Machine-learning estimates for real and hypothetical materials.

Calculations on C<sub>3</sub>H<sub>7</sub>I<sub>2</sub>TeO<sub>2</sub>Pb [P2<sub>1</sub>/c, monoclinic] with ML-r²SCAN with spin–orbit coupling yield a spin-splitting strength α in the conduction band of 0.0000 eV Å.
With ML-r²SCAN with spin–orbit coupling, we obtain for Hf5Zr5Ta4N20 [Pnnm] a spin-splitting strength α in the conduction band of 0.0000 eV Å.
With ML-r²SCAN with spin–orbit coupling, we obtain for AuYO<sub>3</sub> [Pbcm, orthorhombic] a spin-splitting strength α in the conduction band of 0.0000 eV Å.
With ML-r²SCAN with spin–orbit coupling, we obtain for Cs<sub>3</sub>Te<sub>4</sub>O<sub>7</sub>F<sub>7</sub> [P-43m, cubic] a spin-splitting strength α in the conduction band of 0.0578 eV Å.
With ML-r²SCAN with spin–orbit coupling, we obtain for Ba<sub>3</sub>P<sub>3</sub>O<sub>10</sub>Cl [Pnma, orthorhombic] a spin-splitting strength α in the conduction band of 0.0000 eV Å.
With ML-r²SCAN with spin–orbit coupling, we obtain for Rh<sub>3</sub>Fe<sub>2</sub>VAl<sub>3</sub>Ta<sub>3</sub> [P-1, triclinic] a spin-splitting strength α in the conduction band of 0.0421 eV Å.
Calculations on C<sub>11</sub>H<sub>11</sub>Cl<sub>2</sub>N<sub>3</sub>O<sub>3</sub> [P-1, triclinic] with ML-r²SCAN with spin–orbit coupling yield a spin-splitting strength α in the conduction band of 0.0000 eV Å.
Calculations on ordered Cs<sub>0.75</sub>Rb<sub>0.25</sub>Cl [Cmmm, orthorhombic] with ML-r²SCAN with spin–orbit coupling yield a spin-splitting strength α in the conduction band of 0.0000 eV Å.